Surrogate-model predictions for real and hypothetical materials

formula & space group & system & method & remark & result \\
\hline
R32 Ni3S2(10-11) on P63/mmc BN(0001) & - & - & ML-r²SCAN+rVV10 with HSE06 band edges & this method failed a lab check & barrier height Φ_Bn 3.3 eV \\
Si2O3Te & Cm & (110) surface plane & ML-r²SCAN+rVV10 & - & surface formation energy 1.0 J m⁻² \\